Rough figures, taken from calculations and perturbed at random.

For Ga3Ir on amorphous HfO2 (remark: a learned potential made the glass), we find the approximate r2SCAN work of separation with slabs frozen at the interface geometry to be 1.39 J m⁻².
According to approximate r2SCAN, the work of separation with slabs frozen at the interface geometry for Ga3Ta on amorphous Al2O3 (remark: a learned potential made the glass) equals about 0.57 J m⁻².
Here the work of separation with slabs frozen at the interface geometry for the MoTl–ZrO2 interface (remark: a learned potential made the glass) is given by approximate r2SCAN as 0.97 J m⁻².
Approximate r2SCAN puts the work of separation with slabs frozen at the interface geometry for NiSb on amorphous ZrO2 (remark: a learned potential made the glass) at about 0.92 J m⁻².
Using approximate r2SCAN+rVV10, we find that the unrelaxed interfacial cleavage energy for the Re(0001)/1L-α-In2Se3 (tetrahedral In down) contact (remark: the sheet didn't stay whole) is about 3.1 J m⁻².
For a system consisting of the crystalline Hf3AlC4–Al2O3 interface, with 7 interfacial O atoms per nm² (remark: a learned potential made the glass), the approximate r2SCAN work of separation with slabs frozen at the interface geometry is about 2.27 J m⁻².
For the work of separation with slabs frozen at the interface geometry of the Tl3Ir–HfO2 interface (remark: a learned potential made the glass), approximate r2SCAN yields 0.5 J m⁻².
